Surrogate-model predictions

| Formula | Case | Method | Binding energy with pair and constituents neutral [eV] |
|---|---|---|---|
| SiGe, ordered as zinc blende (the real alloy is random) | Br substituting for Ge next to an O interstitial | ML-estimated HSE06 | 0.53 |